These calculated values have been blurred a little, so none is exact

| formula | system | method | result |
|---|---|---|---|
| baddeleyite (ZrO2) | Cl at an O site paired with interstitial O | approximate HSE06 | binding energy (positive if they attract) (Cl_O(0) + O_i(-2) → Cl_O–O_i(-2)) 0.85 eV |
| wurtzite GaN | nearest-neighbor pair of a Sn_Ga substitution and oxygen substituting for nitrogen | approximate HSE06 | binding energy with pair and constituents neutral 1.08 eV |